At the ML-r2SCAN level, Ti20Tl3Cu12IrRh4 in C2/m shows an estimated band-gap energy of 0.00 eV.
At the ML-r2SCAN level, MnCoSi on AlP(110) shows an interfacial energy per unit area (γ_int) of 2.63 J m⁻².
According to ML-r2SCAN, BaW4O12 in P6/mmm has an estimated band-gap energy of 0.00 eV.
At the ML-r²SCAN+rVV10 level, glassy YTeS (atomic ratio Y:Te:S = 50:14:36) (remark: a learned potential made the glass) shows a dens. of 4.92 g/cm3.
According to ML-r²SCAN+rVV10, a film of Rh (001) on YTaO4 (010) (remark: this method failed a lab check) has an ideal work of separation of 1.10 J m⁻².
At the ML-r2SCAN level, Cu3MgPt4 in P4/mmm shows a plasma frequency of 6.32 eV.
According to ML-HSE06+SOC, the junction between Si1−xGex (x = 0.75) and Si1−xGex (x = 0.71875), strained to Ge (110) (remark: this method failed a lab check) has a CBO (Si0.28125Ge0.71875 − Si0.25Ge0.75) of -0.02 eV.
At the ML-r2SCAN level, Ti3Re2Tl in P4/mmm shows a heat of formation of -0.36 eV/atom.